Surrogate-model predictions

Q: What does ML-r2SCAN+rVV10 give for Pnnm NiSb2(010) on P42/mnm TaO2(110)?
A: The work of separation is 0.86 J/m2.

Q: What does ML-r2SCAN+rVV10 give for TiAl3(112) (I4/mmm) grown on TmAu(110) (Pm-3m)?
A: The work of separation is 2.52 J/m2.

Task: estimate the ML-r2SCAN+rVV10 result for Ho(10-10) (P6_3/mmc) grown on PbI2(0001) (P6_3mc) (remark: this method failed a lab check: work of separation).
Answer: work of separation 1.21 J/m2

Task: estimate the ML-r2SCAN+rVV10 result for the interface between Mo(110) and Si-terminated W5Si3(110) (remark: this method has passed no lab check, and failed one on pairs that react).
Answer: work of separation 3.96 J/m2

Task: estimate the ML-r2SCAN+rVV10 result for YAg(111) (Pm-3m) grown on NdB6(111) (Pm-3m).
Answer: work of separation 2.05 J/m2

Task: estimate the ML-r2SCAN+rVV10 result for Pd2B(110) (Pnnm) grown on YB4(100) (P4/mbm).
Answer: work of separation 3.05 J/m2

Task: estimate the ML-r2SCAN+rVV10 result for MoGe2(001) (Pnma) grown on SrBiO3(10-1) (P2_1/c) (remark: this method failed a lab check: work of separation).
Answer: work of separation 2.86 J/m2

Task: estimate the ML-r2SCAN+rVV10 result for HfTe3(001) (P2_1/m) grown on Sn2S3(001) (Pnma) (remark: this method failed a lab check: work of separation).
Answer: work of separation 0.28 J/m2

Task: estimate the ML-r2SCAN+rVV10 result for I4/mcm Ta2Ni(110) on Fd-3m LiGa(110).
Answer: work of separation 3.13 J/m2

Task: estimate the ML-r2SCAN+rVV10 result for PtSb(10-10) (P6_3/mmc) grown on Pd7Se4(110) (P2_12_12).
Answer: work of separation 1.68 J/m2

Q: What does ML-r2SCAN+rVV10 give for Sc2C(01-11) (P-3m1) grown on LuMg(100) (Pm-3m)?
A: The work of separation is 1.9 J/m2.

Task: estimate the ML-r2SCAN+rVV10 result for YZn(111) (Pm-3m) grown on AlSb(100) (F-43m) (remark: this method failed a lab check: work of separation).
Answer: work of separation 2.43 J/m2

Task: estimate the ML-r2SCAN+rVV10 result for V3B4(112) (Immm) grown on PdTe2(0001) (P-3m1).
Answer: work of separation 1.83 J/m2

Task: estimate the ML-r2SCAN+rVV10 result for Ti2InN(0001) (P6_3/mmc) grown on Ti8C5(01-15) (R-3m).
Answer: work of separation 4.04 J/m2

Task: estimate the ML-r2SCAN+rVV10 result for YCu5(11-21) (P6/mmm) grown on ErMg(111) (Pm-3m).
Answer: work of separation 2.73 J/m2

Task: estimate the ML-r2SCAN+rVV10 result for MgCu2(111) (Fd-3m) grown on BaMg2As2(0001) (P-3m1) (remark: this method failed a lab check: work of separation).
Answer: work of separation 1.45 J/m2

Q: What does ML-r2SCAN+rVV10 give for the interface between Be(0001) and rock salt-type TaN(001) (remark: this method has passed no lab check, and failed one on pairs that react)?
A: The work of separation is 2.6 J/m2.

Task: estimate the ML-r2SCAN+rVV10 result for PtSe2(0001) (P-3m1) grown on Bi2O2Se(101) (I4/mmm) (remark: this method failed a lab check: work of separation).
Answer: work of separation 0.35 J/m2

Q: What does ML-r2SCAN+rVV10 give for Nb5Te4(100) (I4/m) grown on Pb2O3(10-2) (P2_1/c) (remark: this method failed a lab check: work of separation)?
A: The work of separation is 0.7 J/m2.

Task: estimate the ML-r2SCAN+rVV10 result for RuB2(001) (Pmmn) grown on Pd2Si(10-10) (P-62m).
Answer: work of separation 4.04 J/m2

Task: estimate the ML-r2SCAN+rVV10 result for NiSi(001) (Pnma) grown on CoSn2(101) (I4/mcm).
Answer: work of separation 2.02 J/m2

Q: What does ML-r2SCAN+rVV10 give for the interface between Pb(001) and V-terminated SrVO3(001) (remark: this method has passed no lab check, and failed one on pairs that react)?
A: The work of separation is 0.59 J/m2.

Task: estimate the ML-r2SCAN+rVV10 result for NiSb2(010) (Pnnm) grown on HfN(100) (Fm-3m).
Answer: work of separation 1.59 J/m2

Task: estimate the ML-r2SCAN+rVV10 result for SrTl(100) (Pm-3m) grown on BaAgSb(10-10) (P6_3/mmc) (remark: this method failed a lab check: work of separation).
Answer: work of separation 0.94 J/m2

Task: estimate the ML-r2SCAN+rVV10 result for MgAg(111) (Pm-3m) grown on Bi2Ru2O7(111) (Fd-3m).
Answer: work of separation 2.44 J/m2

Task: estimate the ML-r2SCAN+rVV10 result for TiGe2(111) (Fddd) grown on ScAlN2(110) (Pmc2_1) [wurtzite (10-10)] (remark: this method failed a lab check: work of separation).
Answer: work of separation 1.44 J/m2

Q: What does ML-r2SCAN+rVV10 give for Pm-3m TaIr3(100) on I4/mmm VNi3(001)?
A: The work of separation is 5.8 J/m2.

Q: What does ML-r2SCAN+rVV10 give for Si(100) (Fd-3m) grown on InI(010) (Cmcm)?
A: The work of separation is 0.76 J/m2.

Q: What does ML-r2SCAN+rVV10 give for the interface between Cu3Au(111) and Nb2C(01−12) (remark: this method has passed no lab check, and failed one on pairs that react)?
A: The work of separation is 3.14 J/m2.

Q: What does ML-r2SCAN+rVV10 give for TiO2(101) (I4_1/amd) grown on ZnTiO3(10-14) (R-3)?
A: The work of separation is 0.91 J/m2.

Q: What does ML-r2SCAN+rVV10 give for Mo3B2(110) (P4/mbm) grown on Ni3Si(111) (Pm-3m)?
A: The work of separation is 5.28 J/m2.

Task: estimate the ML-r2SCAN+rVV10 result for P6/mmm TiB2(10-12) on R3c Ag3AsS3(11-20) (remark: this method failed a lab check: work of separation).
Answer: work of separation 2.67 J/m2